Crystal & Theory & Remark & Young's modulus [GPa] \\
\hline
amorphous FeCuH (atomic ratio Fe:Cu:H = 33:33:34, 2.363 g/cm3) & ML-r2SCAN+rVV10 & a learned potential made the glass & 154 \\
amorphous Ti$_{18.7}$Zr$_{12}$Si$_{2.7}$O$_{66.7}$ & ML-r2SCAN+rVV10 & a learned potential made the glass & 124 \\
amorphous Zr$_{20.2}$Y$_{12.8}$Si$_{2.5}$O$_{64.5}$ & ML-r2SCAN+rVV10 & a learned potential made the glass & 127 \\
amorphous Al$_{16.5}$In$_{13.8}$Ge$_{8.1}$O$_{61.6}$ & ML-r2SCAN+rVV10 & a learned potential made the glass & 114 \\
amorphous In9Te46Se45 & ML-r2SCAN+rVV10 & a learned potential made the glass & 19.7 \\
amorphous La–O–N (45.7 at.% La, 26.1 at.% O and 28.3 at.% N) & ML-r2SCAN+rVV10 & a learned potential made the glass & 63 \\
amorphous TaBN (atomic ratio Ta:B:N = 41:32:27) & ML-r²SCAN & a learned potential made the glass; the modulus is about 15% above a fully relaxed glass's & 259 \\
amorphous Hf–Al–O–N (20.2 at.% Hf, 18.6 at.% Al, 47.1 at.% O and 14.1 at.% N) & ML-r2SCAN+rVV10 & a learned potential made the glass & 164 \\
amorphous Hf91Ge9 oxide & ML-r2SCAN+rVV10 & a learned potential made the glass & 144 \\
amorphous Fe40Ti53B7 & ML-r²SCAN & a learned potential made the glass; the modulus is about 15% above a fully relaxed glass's & 109 \\
amorphous GeTeSe (atomic ratio Ge:Te:Se = 46:17:37) & ML-r2SCAN+rVV10 & a learned potential made the glass & 26.6 \\
amorphous W$_{17.7}$Mg$_{14.5}$O$_{67.7}$ & ML-r2SCAN+rVV10 & a learned potential made the glass & 59 \\
amorphous Hf59Ge41 oxide & ML-r2SCAN+rVV10 & a learned potential made the glass & 110 \\
amorphous InGeTe (atomic ratio In:Ge:Te = 11:56:33) & ML-r2SCAN+rVV10 & a learned potential made the glass & 44.5 \\
amorphous Sr43Nb35Ti22 oxynitride with 84% N & ML-r2SCAN+rVV10 & a learned potential made the glass & 81 \\
amorphous GeTeSe (atomic ratio Ge:Te:Se = 20:23:57) & ML-r2SCAN+rVV10 & a learned potential made the glass & 15.0 \\
amorphous Al$_{32.8}$W$_{4.5}$O$_{62.7}$ & ML-r2SCAN+rVV10 & a learned potential made the glass & 135 \\
amorphous N40La32Ti28 oxynitride with 58% N & ML-r2SCAN+rVV10 & a learned potential made the glass & 81 \\
amorphous Lu66Ag4Te30 & ML-r2SCAN+rVV10 & a learned potential made the glass & 58 \\
amorphous Nb34Al32P22Si12 oxide & ML-r2SCAN+rVV10 & a learned potential made the glass & 69 \\
amorphous MoWB (atomic ratio Mo:W:B = 45:41:14) & ML-r²SCAN & a learned potential made the glass; the modulus is about 15% above a fully relaxed glass's & 219 \\
amorphous Bi65Mg35 oxide & ML-r2SCAN+rVV10 & a learned potential made the glass & 55 \\
amorphous Ta46Si28Mo26 oxynitride with 6% N & ML-r2SCAN+rVV10 & a learned potential made the glass & 75 \\
amorphous SiC$_{2.714}$N$_{3.429}$ (2.787 g/cm3) & ML-r2SCAN+rVV10 & a learned potential made the glass & 260 \\